Estimates, from a fitted model

# ML-estimated bulk modulus [GPa]; ML-estimated atomic volume [Å³]; ML-estimated Debye temperature Θ_D [K]; ML-estimated thermal conductivity k [W/m·K]
SnGe2Te4: 29.6 30.0 158 1.35
strontium cobalt rhenium sulfide (Sr4CoRe2S12): 52 21.9 252 1.29
Mo5P0.54B2.46: 291 12.01 512 23.2
Si4Pt: 150 15.53 422 16.3
copper niobium sulfide (Cu2Nb2S7): 43.4 19.94 269 2.07
CrGeSe3: 41.0 22.2 233 2.78
hexagonal intermetallic Ho0.99Gd0.01 (P63/mmc, #194): 41.1 31.3 189 9.4
magnesium carbide (Mg2C): 98 13.51 795 20.3
intermetallic Lu3Pt10: 205 16.36 265 27.7
monoclinic BaSr(SiO3)2 (P21/m, #11): 75 14.83 413 1.72
cubic HSSm (Fm-3m, #225): 90 16.34 366 3.49
PdTe4Au: 52 25.7 185 1.64
InH5As2O7: 26.0 11.51 292 1.46
Na4Eu4B3N7: 61 15.61 324 4.64
AuI3 (P-1): 12.9 37.5 104 0.68
cubic calcium nickel oxide (Ca2NiO4) (Fd-3m, #227): 140 11.89 496 3.95